Q: What does ML-r²SCAN+rVV10 give for amorphous Ge0.05As0.13Se0.82 (remark: a learned potential made the glass)?
A: The mean coordination is 2.2.

Task: estimate the ML-DFT (r2SCAN) result for Ca5Pd2Ge (I4/mcm).
Answer: elastic constant (C13) 30 GPa

Q: What does ML-DFT (r2SCAN) give for ordered HgSe0.75S0.25 (P-43m)?
A: The Poisson ratio is 0.394.

Q: What does ML-r²SCAN shifted to the HSE06 gap+SOC give for PbSnS3 (Immm)?
A: The refractive index at 589 nm is 3.53.